These calculated values have been blurred a little, so none is exact

m-hafnium(IV) oxide, Si_Hf-Va_Hf complex by approximate HSE (remark: Si_Hf–v_Hf(-4) may not be converged; Si_Hf–v_Hf can rearrange into a lower defect) -> (4-/3-) charge transition level above the VBM 1.77 eV